Machine-learning estimates, not calculations

At the surrogate r²SCAN+rVV10 level, the cubic Pd3Sn(110)/orthorhombic bismuth indate (100) interface (remark: this method failed a lab check: work of separation) shows an interface separation energy of 1.46 J m⁻². At the surrogate r²SCAN+rVV10 level, the orthorhombic cobalt digermanide (110)/oP10-CrB4(001) interface shows an interface separation energy of 3.5 J m⁻².